Note: every value here is a machine-learned estimate of the named method's result; none was calculated or measured. Some random noise has been added.

For Pd(111) on α-cristobalite-structured SiO2(101) with H at a coverage of 0.83 ML where the two meet (remark: not checked against measurements), the relaxed work of separation expected from ML-r²SCAN is 0.2 J/m².
ML-r²SCAN+rVV10 predicts the relaxed work of separation (impurity left on the energetically preferred surface) for an interface holding Ti at a dose of 1.1e15 cm^-2 between Au(111) and NaF(001) (remark: this method failed a lab check: a work of adhesion's change between two substrates) to be 1.2 J/m².
The ML-r²SCAN+rVV10 functional places the film-substrate work of separation (including relaxation, with the impurity remaining on the surface where it is more stable) for the Pd(001)/CdF2(111) stack with N at 0.53 monolayer coverage between the layers (remark: this method failed a lab check: a work of adhesion's change between two substrates) at 0.68 J/m².
[ML-r²SCAN] The work of adhesion (energy per area to part the interface into relaxed surfaces, leaving the impurity where the energy is lower) for ZnAl2O4(001) coated with Ir(111), with 9.2e14 B atoms per square centimetre at the boundary (remark: not checked against measurements) is about 1.7 J/m².
